Estimates, from a fitted model

For each compound: ML-estimated Debye temperature [K]; ML-estimated coefficient of thermal conductivity [W/m·K]; ML-estimated melting point [K]; ML-estimated compression modulus [GPa]; ML-estimated volume per atom [Å³]
Co0.91Ru0.09 intermetallic = 436 51 1600 190 11.47
MgEu3N (magnesium europium nitride) [Pm-3m, #221] = 210 1.5 1200 39 27.9
EuAl3Te (europium aluminum telluride) = 275 7.0 1400 51 24.3
TbCd3As3 = 226 2.1 1300 57 24.6
HFeNi4 = 431 35 1300 180 9.70
FeAs2S4 = 255 2.1 820 31 20.5
Zr0.8Ni0.05Ge0.2Te3 = 185 1.4 1200 36 29.5
Mo5OB2 = 496 27 2300 300 11.76
GeAgCo = 300 20 1100 130 14.43
K3EuZn3Co2As5 = 220 1.5 1200 39 23.0
EuOAl4Si2 = 399 6.2 1300 80 18.18
Hf5HgSb = 218 5.9 2000 120 21.6
Zn0.99Ga0.01 intermetallic = 333 110 690 66 15.20
TbCuGe (terbium copper germanide) = 326 11 1600 90 19.11
Pt3La0.1Mg1.9 = 287 41 1700 150 16.13
HfNbIVZr = 239 4.9 1700 90 20.9
Tm2Mn3Ag9As7 (thulium manganese silver arsenide) = 207 0.9 1200 79 18.86
YIrSb = 256 9 2000 130 21.0
Os0.92Fe0.08 = 452 69 2900 390 13.86
CuYbPb = 194 10 1200 63 22.8
Zr0.98Ti0.02 intermetallic = 280 19 1900 90 23.2
HfZrTiVPd = 260 5.6 1500 130 18.11
NaLiS3O10 = 359 1.7 660 26 12.84
Sr2BeP2 = 339 2.6 1600 54 23.7